Properties predicted by machine learning for real and hypothetical materials (not first-principles results):

[ML-r2SCAN+rVV10] YbPrTe3 [Cmcm]: rigidity modulus = 20.7 GPa
[ML-r2SCAN+rVV10] MnKBr3 [R3m]: rigidity modulus = 10.2 GPa